According to ML-DFT (r2SCAN), Zr2AlGe (P21/m) has an elastic stiffness constant C13 of 77 GPa.

At the ML-r2SCAN+rVV10 level, orthorhombic Br2ClFe (Imm2, #44) shows an estimated direct-gap volume deformation potential a_V of 0.89 eV.

At the ML-DFT (r2SCAN) level, monoclinic Be2Eu6HfO14V5 (Pm, #6) shows an interband ε_2 at 1 eV of 3.96.

According to ML-r2SCAN+U, monoclinic CoCr2F8Zn (C2/m, #12) has a net spin moment of 0.213 Bohr magnetons per atom.

According to ML-hybrid DFT (HSE06), the monoclinic ordered Te0.5S0.5C(111) surface (P21/c, #14) (from the bulk band edges) has an electron affinity (EA) of 3.75 eV.

At the ML-r2SCAN+rVV10 shifted to the HSE06 gap level, orthorhombic AlInTe3 (Cmc21, #36) shows an estimated absorption onset relative to the band gap of 0.358 eV.

At the ML-DFT (r2SCAN) level, tetragonal AgAlCu2S4 (I-42m, #121) shows a highest zone-center longitudinal optical phonon frequency of 454 1/cm.

According to ML-r2SCAN+rVV10, Ga2SiS (I-42d) (at 300 K) has a phonon frequency below which 90% of the heat is carried of 108 1/cm.

At the ML-DFT (r2SCAN) level, tetragonal GaLaMgRh (P4mm, #99) shows a longitudinal wave speed c_L of 3.97 km/s.

At the ML-DFT (r2SCAN) level, tetragonal LiPd6Ti (P4/mmm, #123) shows a S-wave velocity V_S of 2.38 km/s.

According to ML-r2SCAN+rVV10 with HSE06 band edges, AlN(11-20) [P63mc] covered by NbB2(10-11) [P6/mmm] (remark: this method failed a lab check) has a φ_Bp of 3.13 eV.

At the ML-r2SCAN+U level, rhombohedral Cr2O6SiZn (R3, #146) shows an E of 295 GPa.